# A fitted model's guesses

According to ML-DFT (PBEsol), a (10-17)-oriented La₃RhPd surface [R3] has a work function φ of 2.79 eV.
According to ML-HSE06 hybrid DFT, Li₂Ti₃O₆ [Fdd2] has a predicted band gap of 1.15 eV.
At the ML-r2SCAN meta-GGA level, Ba3ZrNb2O9 [P-3m1] shows a ħω_p of 3.30 eV.
At the ML-r²SCAN+rVV10 level, CoAl(110) on Sr-ended SrSnO3(010) (orthorhombic perovskite structure) (remark: this method failed a lab check) shows an ideal work of separation (W_sep) of 0.95 J/m².
At the ML model of a dielectric-dependent hybrid+SOC level, Y0.5Bi0.5Al0.5Lu0.5O3/KNbO3 on Ba0.5Sr0.5ZrO3(001) (remark: this method failed a lab check) shows a CBO (second layer − the first layer) of -1.75 eV.
According to ML-r²SCAN+rVV10, Mo(PO₄)N [P4/n] has an E_f of -1.88 eV/atom.
At the ML-r2SCAN meta-GGA level, Ca₃Y on a HfO₂ substrate, interfacial oxygen 2 nm⁻² (remark: a learned potential made the glass) shows an unrelaxed work of separation of 3.39 J/m².
At the ML model of a dielectric-dependent hybrid+SOC level, β-Al₁.₅Ga₀.₅O₃/β-Al₀.₇₅Ga₁.₂₅O₃ grown on β-Ga₂O₃(−201) (remark: this method failed a lab check) shows a CBO (second layer − the first layer) of -0.63 eV.